Estimates, from a fitted model

Columns: ML-estimated band gap [eV]; ML-estimated ε_0; ML-estimated bulk modulus [GPa]; ML-estimated room-temperature thermal conductivity [W/m·K]
AlAgGeS4 = 3.08 8.2 41.9 0.8
ZnSiAs$_{1.96}$N$_{0.04}$ = 1.77 12.2 77 9
Ca$_{0.9}$Sr$_{0.1}$ZnSO = 3.93 10.8 76 2.9
BaFeCuS$_3$ = 0.81 15.7 47.7 1.6
CaZnSeO = 3.46 10.9 70 3.0
LiLaSe₂O₆ = 5.11 10.0 51 1.7
CdCu$_2$(PS$_3$)$_2$ = 2.41 9.6 44.6 1.2
ordered Rb$_{1.5}$Na$_{0.5}$MoS$_4$ = 2.24 8.4 16.1 1.1
As$_3$Li$_2$O$_9$Sr = 4.95 8.7 61 2.0
CsBi$_3$Se$_{4.7}$Te$_{0.3}$ = 0.39 73 29.5 0.49
NaSbP$_2$S$_{5.6}$Se$_{0.4}$ = 2.36 13.9 20.4 0.9
KZn₄(LaO₃)₃ = 3.57 19.5 107 2.2
K$_2$Hg$_3$Ge$_{1.9}$Si$_{0.1}$S$_8$ = 2.70 13.0 25.2 0.55
CdPSe2.2S0.8 = 2.46 13.2 32.7 1.2
Ca(PB$_3$)$_2$ = 2.29 11.1 134 24
HgIBr$_{0.95}$Cl$_{0.05}$ = 2.80 12.6 13.0 0.37
In$_2$Se$_{2.8}$S$_{0.2}$ (P6$_1$, no. 169) = 1.81 13.9 31.5 0.9
Ba$_2$Mg$_6$S$_7$ = 3.87 10.9 53 2.4
InP$_{0.9}$Sb$_{0.1}$ (F$\bar{4}$3m, no. 216) = 1.12 13.4 66 15
Rb$_2$SiPCl$_9$ = 4.40 5.8 10.7 0.51
ErV$_{0.9}$As$_{0.1}$O$_4$ = 3.64 11.0 139 6.5
TmBi$_3$S$_6$ = 0.95 57 47.9 0.69
LiGa$_{0.5}$Sb$_{0.5}$ = 0.77 20.8 36.7 4.1
GdN0.95P0.05 = 1.23 42.8 159 6.2
CsCd$_{0.25}$Hg$_{0.75}$Cl$_3$ = 3.27 11.0 31.1 0.60
LiInW2O6 (Pbca) = 1.42 15.7 148 4.6
Na$_2$NbTlSe$_4$ = 1.99 14.1 19.8 0.57
Li$_2$Tl$_2$GeS$_4$ = 2.59 19.5 29.3 0.8
Na$_{0.5}$K$_{0.5}$F = 10.53 5.6 38.6 5.4
KOsO$_3$ = 0.14 39.5 138 8
BiN = 0.41 80 76 9
K0.03Na2.97ScB2O6 = 5.44 10.3 78 2.4